Machine-learning estimates for known or invented materials

When Cd(0001) on SrO-ended SrTiO3(001) (cubic perovskite structure) is calculated with ML-r2SCAN+rVV10 with HSE06 band edges, the electron barrier is 1.0 eV. We ran ML-r2SCAN+rVV10 with HSE06 band edges on the AlF3(01−12)/RuAl(110) interface and found that its electron barrier is 2.1 eV. When the CeO2(111)/Bi(0001) interface is calculated with ML-r2SCAN+rVV10 with HSE06 band edges, the electron barrier is 0.9 eV. When AgMg(110) on PbO(001) (litharge structure) is calculated with ML-r2SCAN+rVV10 with HSE06 band edges, the electron barrier is 0.7 eV. We ran ML-r2SCAN+rVV10 with HSE06 band edges on Ta(110) on LiGaO2(010) (β-NaFeO2 structure) and found that its electron barrier is 0.9 eV. We ran ML-r2SCAN+rVV10 with HSE06 band edges on the MgWO4(010)/Ta(110) interface and found that its electron barrier is 0.5 eV. We ran ML-r2SCAN+rVV10 with HSE06 band edges on the ZnF2(100)/Os(0001) interface and found that its electron barrier is 2.2 eV. When the ZnGa2O4(001)/K(110) interface is calculated with ML-r2SCAN+rVV10 with HSE06 band edges, the electron barrier is 0.0 eV. When Sb(0001) on ZnAl2O4(001) (spinel structure) is calculated with ML-r2SCAN+rVV10 with HSE06 band edges, the electron barrier is 3.0 eV. When Cd(0001) on NaCl(001) (rock salt structure) is calculated with ML-r2SCAN+rVV10 with HSE06 band edges, the electron barrier is 2.8 eV. We ran ML-r2SCAN+rVV10 with HSE06 band edges on Ce(001) on TiO2(100) (rutile structure) and found that its electron barrier is 0.2 eV. We ran ML-r2SCAN+rVV10 with HSE06 band edges on the BaF2(110)/Ni(001) interface and found that its electron barrier is 3.5 eV. When the CdF2(110)/Cu(111) interface is calculated with ML-r2SCAN+rVV10 with HSE06 band edges, the electron barrier is 0.9 eV. When the Y2SiO5(001)/Pt(001) interface is calculated with ML-r2SCAN+rVV10 with HSE06 band edges, the electron barrier is 4.1 eV. When In(101) on LaScO3(100) (orthorhombic perovskite structure) is calculated with ML-r2SCAN+rVV10 with HSE06 band edges, the electron barrier is 2.1 eV. We ran ML-r2SCAN+rVV10 with HSE06 band edges on the Sc2Si2O7(111)/Al(111) interface and found that its electron barrier is 1.6 eV. We ran ML-r2SCAN+rVV10 with HSE06 band edges on the BaO-terminated BaSnO3(001)/Ni(001) interface and found that its electron barrier is -0.3 eV. When the Na2O(111)/Pd(001) interface is calculated with ML-r2SCAN+rVV10 with HSE06 band edges, the electron barrier is 2.5 eV. We ran ML-r2SCAN+rVV10 with HSE06 band edges on the Ti-terminated PbTiO3(100)/CoAl(110) interface and found that its electron barrier is 0.6 eV. We ran ML-r2SCAN+rVV10 with HSE06 band edges on the diamond-type C(110)/CuZn(110) interface and found that its electron barrier is 4.2 eV. We ran ML-r2SCAN+rVV10 with HSE06 band edges on the MgTiO3(10−14)/Sn(100) interface and found that its electron barrier is 1.0 eV. When the 4H-type SiC(10−10)/RuAl(110) interface is calculated with ML-r2SCAN+rVV10 with HSE06 band edges, the electron barrier is 1.7 eV. We ran ML-r2SCAN+rVV10 with HSE06 band edges on the Y2SiO5(−111)/Cr(110) interface and found that its electron barrier is 2.4 eV. We ran ML-r2SCAN+rVV10 with HSE06 band edges on the SrF2(111)/Ir(111) interface and found that its electron barrier is 4.3 eV. When the Ca-terminated CaTiO3(010)/CuAu(101) interface is calculated with ML-r2SCAN+rVV10 with HSE06 band edges, the electron barrier is 1.5 eV. We ran ML-r2SCAN+rVV10 with HSE06 band edges on the SrHfO3(001)/CoAl(110) interface and found that its electron barrier is 2.0 eV. When the YTaO4(010)/Hf(0001) interface is calculated with ML-r2SCAN+rVV10 with HSE06 band edges, the electron barrier is 1.1 eV. We ran ML-r2SCAN+rVV10 with HSE06 band edges on the LiCl(001)/Sn(100) interface and found that its electron barrier is 4.0 eV. We ran ML-r2SCAN+rVV10 with HSE06 band edges on the LaGaO3(120)/Cr(110) interface and found that its electron barrier is 1.8 eV. When the Sr-terminated SrHfO3(101)/Bi(0001) interface is calculated with ML-r2SCAN+rVV10 with HSE06 band edges, the electron barrier is 3.5 eV. When the CaF2(111)/Ga(010) interface is calculated with ML-r2SCAN+rVV10 with HSE06 band edges, the electron barrier is 3.9 eV. When the Sr-terminated SrSnO3(010)/CoAl(110) interface is calculated with ML-r2SCAN+rVV10 with HSE06 band edges, the electron barrier is 0.2 eV.